Estimates for ideal, clean interfaces

| Compound | Functional | Remark | Interface separation energy [J/m^2] |
|---|---|---|---|
| Im-3m W(111) on Pm-3m ScPd3(100) | ML-estimated r²SCAN+rVV10 | - | 4 |
| YSF(0001) (P6₃/mmc) covered by MnIr(110) (P4/mmm) | ML-estimated r²SCAN+rVV10 | this method failed a lab check: work of separation | 1.1 |
| Im-3m Fe(110) on P4/nmm LaCuOS(001) | ML-estimated r²SCAN+rVV10 | this method failed a lab check: work of separation | 1.9 |
| NaScO₂(10-14) (R-3m) covered by MgAu(100) (Pm-3m) | ML-estimated r²SCAN+rVV10 | this method failed a lab check: work of separation | 1.5 |
| Ge(100) (Fd-3m) covered by AlP(100) (F-43m) | ML-estimated r²SCAN+rVV10 | - | 1.8 |
| PtTe(0001) (R-3m) covered by YGe(111) (Cmcm) | ML-estimated r²SCAN+rVV10 | - | 1.1 |
| Cu₂ZnSiTe₄(001) (I-42m) covered by NbGa₃(001) (I4/mmm) | ML-estimated r²SCAN+rVV10 | this method failed a lab check: work of separation | 1.3 |
| CdSe(100) (F-43m) covered by TaN(100) (Fm-3m) | ML-estimated r²SCAN+rVV10 | this method failed a lab check: work of separation | 1.1 |
| Si(110) (Fd-3m) covered by PtIn₂(110) (Fm-3m) | ML-estimated r²SCAN+rVV10 | this method failed a lab check: work of separation | 2.1 |
| ScRh₃(111) (Pm-3m) covered by Ta₂C(0001) (P-3m1) | ML-estimated r²SCAN+rVV10 | - | 5.3 |
| SrMoO₄(001) (I4₁/a) covered by LaCuOS(001) (P4/nmm) | ML-estimated r²SCAN+rVV10 | - | 0.8 |
| Pm-3m NbIr3(100) on Pm-3n Mo3Ge(100) | ML-estimated r²SCAN+rVV10 | - | 4.7 |
| TbMg(111) (Pm-3m) covered by LaNi₂(111) (Fd-3m) | ML-estimated r²SCAN+rVV10 | - | 2.7 |
| Pm-3n Nb3Te(100) on C2/m TaSb2(10-1) | ML-estimated r²SCAN+rVV10 | - | 2.3 |
| P21/c MoO2(100) on P21/c LaTaO4(001) | ML-estimated r²SCAN+rVV10 | this method failed a lab check: work of separation | 1.1 |
| Sr₄P₂O(001) (I4/mmm) covered by OsSi(100) (P2₁3) | ML-estimated r²SCAN+rVV10 | - | 2.6 |